Estimated by a model fitted to DFT

| Compound | Method | Remark | Result |
|---|---|---|---|
| LaInO₃(110) (Pnma) covered by Hf₂S(10-10) (P6₃/mmc) | ML-predicted r²SCAN+rVV10 | this method failed a lab check: work of separation | work of interfacial separation 2.09 J/m² |
| CoAl(110) on Ta3N5(110) (pseudobrookite structure) | ML-predicted r²SCAN+rVV10 | this method failed its lab check | work of separation (WoS) 1.91 J/m² |
| LaZn₅(11-21) (P6/mmm) covered by V₃S(101) (I-42m) | ML-predicted r²SCAN+rVV10 | - | work of interfacial separation 2.89 J/m² |
| C2/m Nb6C5(11-1) on P63/mmc LiO(0001) | ML-predicted r²SCAN+rVV10 | this method failed a lab check: work of separation | work of interfacial separation 6.32 J/m² |
| Cd₂GeAs₄(100) (Pnma) covered by PdCoO₂(0001) (R-3m) | ML-predicted r²SCAN+rVV10 | this method failed a lab check: work of separation | work of interfacial separation 3.04 J/m² |
| Rb₂PtCl₆(111) (Fm-3m) covered by Pb₃O₄(110) (Pbam) | ML-predicted r²SCAN+rVV10 | - | work of interfacial separation 0.31 J/m² |
| ZrSiO₄(100) (I4₁/amd) covered by MgH₂(110) (P4₂/mnm) | ML-predicted r²SCAN+rVV10 | - | work of interfacial separation 1.3 J/m² |
| BiOBr(001) (P4/nmm) covered by Co(100) (Fm-3m) | ML-predicted r²SCAN+rVV10 | this method failed a lab check: work of separation | work of interfacial separation 0.51 J/m² |
| CdAs₂(100) (I4₁22) covered by PtTe₂(0001) (P-3m1) | ML-predicted r²SCAN+rVV10 | this method failed a lab check: work of separation | work of interfacial separation 0.5 J/m² |
| Nb₂Se(001) (C2/m) covered by Mo(100) (Im-3m) | ML-predicted r²SCAN+rVV10 | - | work of interfacial separation 2.71 J/m² |
| Ir(111) (Fm-3m) covered by MoB₂(10-14) (R-3m) | ML-predicted r²SCAN+rVV10 | - | work of interfacial separation 4.24 J/m² |
| MnF₂(101) (P4₂/mnm) covered by GeO₂(10-10) (P3₁21) | ML-predicted r²SCAN+rVV10 | - | work of interfacial separation 1.85 J/m² |
| K₂Pt(110) (Fm-3m) covered by Sr₃BiN(110) (Pm-3m) | ML-predicted r²SCAN+rVV10 | - | work of interfacial separation 0.66 J/m² |
| TaSb₂(001) (C2/m) covered by ThIr₅(0001) (P6/mmm) | ML-predicted r²SCAN+rVV10 | - | work of interfacial separation 4.82 J/m² |
| Na₂Se(111) (Fm-3m) covered by Fe₃O₄(100) (Fd-3m) | ML-predicted r²SCAN+rVV10 | this method failed a lab check: work of separation | work of interfacial separation 0.84 J/m² |
| BeTe(110) (F-43m) covered by TaNi₂(110) (I4/mmm) | ML-predicted r²SCAN+rVV10 | this method failed a lab check: work of separation | work of interfacial separation 1.86 J/m² |